Calculated results with some random noise added

Within approximate HSE06, interstitial N adjacent to Hf-site Si in monoclinic HfO₂ [P2₁/c] (remark: the host may rearrange around Si_Hf–N_i(-3); N_i(-3) can rearrange into a lower defect; the host may rearrange around N_i(-3); N_i can rearrange into a lower defect) is found to have a binding energy of the complex for (Si(Hf)–Nᵢ)³⁻ formed from Si(Hf)⁰ + Nᵢ³⁻ (isolated defects minus complex) of 1.42 eV.